Neural-network predictions for possibly hypothetical materials (not simulated directly).

Crystal & Theory & Remark & Mass density (ρ) [g/cm³] \\
\hline
amorphous Si$_{0.48}$La$_{0.38}$Y$_{0.14}$O$_{0.82}$N$_{0.62}$ & ML-r2SCAN+rVV10 & a learned potential made the glass & 4.82 \\
amorphous Se$_{54}$Ge$_{34}$Ga$_{12}$ & ML-r2SCAN+rVV10 & a learned potential made the glass & 4.74 \\
amorphous Se$_{47}$Sb$_{29}$Te$_{24}$ & ML-r2SCAN+rVV10 & a learned potential made the glass & 5.38 \\
amorphous Sn44Zn36W20 oxide & ML-r2SCAN+rVV10 & a learned potential made the glass & 6.44 \\